## InCuMg (Pnma, #62)
ML-r²SCAN results
Drude plasma frequency: 5.81 eV